Zn6PbGa12 (R-3m) was studied in ML-r²SCAN, where its volume-normalized absorption cross section of a small nanosphere in water (400–700 nm) equals 5.19 μm²/μm³.
MnY₆Ge₂ (#189) was studied in ML-r²SCAN, where its volume-normalized absorption cross section of a small nanosphere in water (400–700 nm) equals 19.2 μm²/μm³.
Within ML-r²SCAN, Zr₂GaPd₄Y (#166) is found to have a volume-normalized absorption cross section of a small nanosphere in water (400–700 nm) of 17.9 μm²/μm³.
Within ML-r²SCAN, TiZn₂Ca (#99) is found to have a volume-normalized absorption cross section of a small nanosphere in water (400–700 nm) of 18.3 μm²/μm³.
Within ML-r²SCAN, MgIn₄Ag₃Ba₂ (#115) is found to have a volume-normalized absorption cross section of a small nanosphere in water (400–700 nm) of 27.2 μm²/μm³.
Within ML-r²SCAN, PtTeCl (#131) is found to have a volume-normalized absorption cross section of a small nanosphere in water (400–700 nm) of 25.4 μm²/μm³.
Within ML-r²SCAN, TcLi₂Co₆ (#12) is found to have a volume-normalized absorption cross section of a small nanosphere in water (400–700 nm) of 12.5 μm²/μm³.
NiRu₇ (#225) was studied in ML-r²SCAN, where its volume-normalized absorption cross section of a small nanosphere in water (400–700 nm) equals 6.31 μm²/μm³.
Within ML-r²SCAN, Sc₃RuGe₄ (#221) is found to have a volume-normalized absorption cross section of a small nanosphere in water (400–700 nm) of 13.1 μm²/μm³.
Within ML-r²SCAN, VBaC (#129) is found to have a volume-normalized absorption cross section of a small nanosphere in water (400–700 nm) of 22.7 μm²/μm³.
Within ML-r²SCAN, AgCuCo₄La₁₂ (#71) is found to have a volume-normalized absorption cross section of a small nanosphere in water (400–700 nm) of 16.6 μm²/μm³.
Within ML-r²SCAN, W₂IrRuLa (#119) is found to have a volume-normalized absorption cross section of a small nanosphere in water (400–700 nm) of 9.6 μm²/μm³.
Within ML-r²SCAN, Sn₂CoNi (#58) is found to have a volume-normalized absorption cross section of a small nanosphere in water (400–700 nm) of 16.2 μm²/μm³.
Ag₄ZnPd₃Ba₂ (#115) was studied in ML-r²SCAN, where its volume-normalized absorption cross section of a small nanosphere in water (400–700 nm) equals 24.0 μm²/μm³.
Au₆CuRhBa₂ (#225) was studied in ML-r²SCAN, where its volume-normalized absorption cross section of a small nanosphere in water (400–700 nm) equals 19.6 μm²/μm³.
Within ML-r2SCAN+rVV10, Zn2InBi (P4/mmm) is found to have a volume-normalized absorption cross section of a small nanosphere in water (400–700 nm) of 5.55 μm²/μm³.
Au₃Ni₇Nb₂ (#10) was studied in ML-r²SCAN, where its volume-normalized absorption cross section of a small nanosphere in water (400–700 nm) equals 11.0 μm²/μm³.
Within ML-r²SCAN, Ni₃CoGa₄Nb₁₆C₈ (#31) is found to have a volume-normalized absorption cross section of a small nanosphere in water (400–700 nm) of 12.3 μm²/μm³.
Within ML-r²SCAN, NiRhAgS₃ (#63) is found to have a volume-normalized absorption cross section of a small nanosphere in water (400–700 nm) of 15.1 μm²/μm³.
Within ML-r²SCAN, Ga₂PtNiMg₂Mn₂ (#115) is found to have a volume-normalized absorption cross section of a small nanosphere in water (400–700 nm) of 17.5 μm²/μm³.
GaCr₆Ge (#200) was studied in ML-r²SCAN, where its volume-normalized absorption cross section of a small nanosphere in water (400–700 nm) equals 9.8 μm²/μm³.
TaNiAlPd (Pmmm) was studied in ML-r²SCAN, where its volume-normalized absorption cross section of a small nanosphere in water (400–700 nm) equals 16.2 μm²/μm³.
Pt9In2Bi (P4/mmm) was studied in ML-r²SCAN, where its volume-normalized absorption cross section of a small nanosphere in water (400–700 nm) equals 9.9 μm²/μm³.
Within ML-r²SCAN, Al₂Rh₃Nb (#164) is found to have a volume-normalized absorption cross section of a small nanosphere in water (400–700 nm) of 10.8 μm²/μm³.